Calculated results with some random noise added

1. HfO2 [Pca21], C on O's site next to Ta on Hf's site: approximate hybrid DFT (HSE06) (remark: some electrons of C_O–Ta_Hf(-7) may be the host's own; C_O–Ta_Hf(-7) may not be converged; some electrons of Ta_Hf(-5) may be the host's own; Ta_Hf(-5) may not be converged) pairing energy for C_{O}′′ + Ta_{Hf}′′′′′ → (C_{O}-Ta_{Hf})′′′′′′′ (isolated defects minus complex) -1.1 eV
2. α-Al2O3 [R-3c, rhombohedral], Ga-on-Al substitution complexed with a C-on-O substitution (Ga_{Al}–C_{O}): approximate hybrid DFT (HSE06) (remark: C_O–Ga_Al(+4) may not be converged; C_O(+4) may not be converged) pairing energy for C_{O}^{••••} + Ga_{Al}^{×} → (C_{O}-Ga_{Al})^{••••} (isolated defects minus complex) 0.26 eV